A fitted model's guesses for real and hypothetical materials.

Within ML-r2SCAN with HSE06's shift, amorphous Ge26Te53Se21 (remark: a learned potential made the glass; this method failed a lab check) is found to have an estimated Tauc band gap of 0.78 eV.
The (01-18) surface of Ho2OsZn3 (R-3m) was studied in ML-r2SCAN meta-GGA, where its workfunction equals 3.55 eV.
The (01-13) surface of KPa(AsO4)2 (P-3m1) was studied in ML-r2SCAN meta-GGA, where its ionisation energy equals 7.23 eV.
Within ML-r2SCAN+rVV10, GaAlSi₂As₂ (P3m1) is found to have an estimated band gap of 1.03 eV.
Ga on the W site in BaWO<sub>4</sub>-II was studied in ML-r2SCAN with HSE06 band edges (remark: further charges may be stable), where its trap level E<sub>t</sub> − E<sub>v</sub> (-/0) equals 1.82 eV.
A neutral Ni vacancy in Y3Ni2Ge3 (Cmcm) (Ni-rich) was studied in ML-r2SCAN meta-GGA, where its E<sub>form</sub> equals 1.33 eV.
The In self-interstitial in gallium indium antimonide GaIn<sub>3</sub>Sb<sub>4</sub> (P-43m) was studied in ML-r2SCAN+rVV10 with HSE06 band edges (remark: further charges may be stable), where its trap level E<sub>t</sub> − E<sub>v</sub> (0/+) equals 0.36 eV.
Within ML-DFT (PBEsol), the (100) surface of Y-Ir-Cu compound Y<sub>6</sub>IrCu<sub>2</sub> (Immm) is found to have a workfunction of 2.98 eV.
Within ML-r2SCAN meta-GGA, the a-SiO<sub>2</sub>/a-HfO<sub>2</sub> interface with Ga–Na oxide interlayer (cation ratio 50:50, total cation dose 10.9×10¹⁴ cm⁻²) (remark: a learned potential made the glass; this method failed a lab check; the HfO2 is largely crystalline) is found to have a V<sub>t</sub> shift of -0.855 V.
Within ML-r2SCAN meta-GGA, the barium zinc gallium oxide Ba<sub>2</sub>ZnGa<sub>4</sub>O<sub>9</sub> (Pmn2<sub>1</sub>) is found to have an average electron effective mass of 0.36 m₀.
bilayer PbI2Se4 was studied in ML-r2SCAN+rVV10 (remark: this method failed a lab check), where its work of separation equals 0.268 J/m^2.
Within ML-r2SCAN with HSE06's shift, amorphous Al<sub>30.8</sub>Ti<sub>12.6</sub>O<sub>27.2</sub>N<sub>29.4</sub> (remark: a learned potential made the glass; this method failed a lab check) is found to have an estimated Tauc band gap of 3.42 eV.